A fitted model's guesses for possibly hypothetical materials:

We ran ML-r²SCAN+rVV10 with HSE06 band edges on Si_Te in Zn2TeS (space group P3m1) (remark: further charges may be stable) and found that its charge-state transition level (-/0) referenced to the VBM is 0.59 eV.
We ran ML-r²SCAN with HSE06 band edges on Sr_Au in AuPN2 (space group I-42d) (remark: further charges may be stable) and found that its charge-state transition level (-/0) referenced to the VBM is 1.84 eV.
We ran ML-hybrid DFT (HSE06) on F_Se in Ba2B4Se13 (space group P21/c) (remark: further charges may be stable) and found that its charge-state transition level (-/0) referenced to the VBM is 0.79 eV.
We ran ML-r²SCAN with HSE06 band edges on V_O in beta-cadmium(II) oxalate (remark: further charges may be stable) and found that its charge-state transition level (-/0) referenced to the VBM is 4.10 eV.
We ran ML-DD-RSH-CAM on Ca_Dy in double perovskite NbDySr2O6 (remark: further charges may be stable; 4f levels left out) and found that its charge-state transition level (-/0) referenced to the VBM is 1.81 eV.
We ran ML-r²SCAN with HSE06 band edges on Os_Cl in OsK2O2Cl4 (space group I4/mmm) (remark: further charges may be stable) and found that its charge-state transition level (-/0) referenced to the VBM is 2.59 eV.
When Li_Sr in Be2SrN2 (space group I4/mcm) is calculated with ML-DD-RSH-CAM (remark: further charges may be stable), the charge-state transition level (-/0) referenced to the VBM is 0.93 eV.
When Fe_Ga in gallium mononitride (GaN) (space group P63mc) is calculated with ML-PBE0 (remark: further charges may be stable), the charge-state transition level (-/0) referenced to the VBM is 2.93 eV.
When V_Zr in Sn2ZrHfO6 (space group R-3m) is calculated with ML-hybrid DFT (HSE06) (remark: further charges may be stable), the charge-state transition level (-/0) referenced to the VBM is 0.48 eV.
When interstitial N in Sr4Ca2P11N17 (space group C2/c) is calculated with ML-r²SCAN+rVV10 with HSE06 band edges (remark: further charges may be stable), the charge-state transition level (-/0) referenced to the VBM is 1.94 eV.
We ran ML-hybrid DFT (HSE06) on Ge vacancy in Ge8Te7S (space group R3m) (remark: further charges may be stable) and found that its charge-state transition level (-/0) referenced to the VBM is 0.00 eV.
When V on F's site in BaGdF5 (space group C2/c) is calculated with ML-hybrid DFT (HSE06) (remark: further charges may be stable), the charge-state transition level (-/0) referenced to the VBM is 6.22 eV.